Estimates from a network trained on simulations for known or invented materials (not calculations).

Crystal & Symmetry & Method & Predicted bandgap energy [eV] \\
\hline
Ba$_6$PuO$_8$ & No. 225 & ML-HSE06 & 2.91 \\